Estimates for ideal, clean interfaces

formula  method  remark  result
film of TiC (100) on Pd (100)  ML-r²SCAN+rVV10  -  ideal work of separation (W_sep) 3.11 J/m2
Fm-3m Rh(100) on I4/mcm AgAuF4(100)  ML-r²SCAN+rVV10  this method failed a lab check: work of separation  ideal work of separation (W_sep) 2.28 J/m2
AgMg(110) on B2O3(01−11) (trigonal boria structure)  ML-r²SCAN+rVV10  this method failed a lab check: a work of adhesion's change between two substrates  separation work 0.46 J/m2
film of FeNi3 (100) on PdHg (111)  ML-r²SCAN+rVV10  -  ideal work of separation (W_sep) 3.04 J/m2
film of LiTl (111) on ThRh3 (100)  ML-r²SCAN+rVV10  -  ideal work of separation (W_sep) 3.1 J/m2
film of HfB12 (110) on Zr (10-10)  ML-r²SCAN+rVV10  -  ideal work of separation (W_sep) 5.48 J/m2
film of LaMg2 (111) on YCo5 (10-10)  ML-r²SCAN+rVV10  -  ideal work of separation (W_sep) 3.54 J/m2
film of HfN (100) on PdSb2 (110)  ML-r²SCAN+rVV10  -  ideal work of separation (W_sep) 1.96 J/m2
P21/m Ta2Se3(10-1) on Fm-3m CaO(100)  ML-r²SCAN+rVV10  this method failed a lab check: work of separation  ideal work of separation (W_sep) 0.5 J/m2
film of Tc (0001) on rhombohedral MoS2 (0001)  ML-r²SCAN+rVV10  this method failed a lab check: work of separation  ideal work of separation (W_sep) 1.61 J/m2
film of Pd (111) on ErMg (111)  ML-r²SCAN+rVV10  -  ideal work of separation (W_sep) 4.39 J/m2
film of FeNi3 (110) on KNdTe2 (10-14)  ML-r²SCAN+rVV10  this method failed a lab check: work of separation  ideal work of separation (W_sep) 1.59 J/m2
P42/mnm ZnF2(110) on P42/mnm MgF2(100)  ML-r²SCAN+rVV10  -  ideal work of separation (W_sep) 0.83 J/m2
film of KMgF3 (100) on DyCl3 (001)  ML-r²SCAN+rVV10  -  ideal work of separation (W_sep) 0.21 J/m2
Pnma SrNbO3(010) on P-6m2 WC(10-10)  ML-r²SCAN+rVV10  -  ideal work of separation (W_sep) 3.28 J/m2
Cmc21 Bi2GeO5(100) on P21/m HfSe3(001)  ML-r²SCAN+rVV10  -  ideal work of separation (W_sep) 0.26 J/m2
R-3m Sb2Te2Se(0001) on P63/mmc GaS(0001)  ML-r²SCAN+rVV10  -  ideal work of separation (W_sep) 0.21 J/m2
film of CdP2 (100) on ZnSnF6 (01-12)  ML-r²SCAN+rVV10  -  ideal work of separation (W_sep) 0.66 J/m2
film of K2S3 (010) on SrTe (100)  ML-r²SCAN+rVV10  -  ideal work of separation (W_sep) 0.38 J/m2
film of ErAs (100) on Ti5Si4 (001)  ML-r²SCAN+rVV10  -  ideal work of separation (W_sep) 1.89 J/m2
film of Cr2AlC (10-10) on PtSb (10-11)  ML-r²SCAN+rVV10  -  ideal work of separation (W_sep) 1.99 J/m2
P42/mnm TaO2(110) on Pm-3m LaSn3(110)  ML-r²SCAN+rVV10  -  ideal work of separation (W_sep) 1.52 J/m2
film of AuZn (111) on Nb2B3 (111)  ML-r²SCAN+rVV10  -  ideal work of separation (W_sep) 2.6 J/m2
film of BaBiO3 (10-1) on CuAlTe2 (001)  ML-r²SCAN+rVV10  -  ideal work of separation (W_sep) 1.04 J/m2
film of BaMoO3 (100) on SrHfO3 (001)  ML-r²SCAN+rVV10  this method failed a lab check: work of separation  ideal work of separation (W_sep) 1.57 J/m2
film of TaIr3 (111) on Ti (10-10)  ML-r²SCAN+rVV10  -  ideal work of separation (W_sep) 5.32 J/m2
film of ThIr5 (0001) on ilmenite-type CaSnO3 (0001)  ML-r²SCAN+rVV10  this method failed a lab check: work of separation  ideal work of separation (W_sep) 1.92 J/m2
Pnma Co2Si(101) on Pm-3m TiRu(111)  ML-r²SCAN+rVV10  -  ideal work of separation (W_sep) 4.7 J/m2
film of TbHg (100) on Ca2ZnN2 (001)  ML-r²SCAN+rVV10  this method failed a lab check: work of separation  ideal work of separation (W_sep) 2.38 J/m2
film of BaZrO3 (100) on Sr4As2O (001)  ML-r²SCAN+rVV10  -  ideal work of separation (W_sep) 1.41 J/m2
film of bcc W (110) on Pd2Si (0001)  ML-r²SCAN+rVV10  -  ideal work of separation (W_sep) 4.11 J/m2
film of AgCu2PS4 (010) on CaPtO3 (010)  ML-r²SCAN+rVV10  -  ideal work of separation (W_sep) 0.91 J/m2